A fitted model's guesses for materials that may not exist.

We ran ML-r2SCAN on H29C27IO6 in No. 92 and found that its hole eff. mass is 14.1 mₑ.